Machine-learning estimates, not calculations

compound & symmetry & system & theory & migration barrier [eV] \\
\hline
C & Fd-3m & As substituting C and migrating via a C vacancy in charge state -2, diamond-cubic & estimated HSE06 & 7.66 \\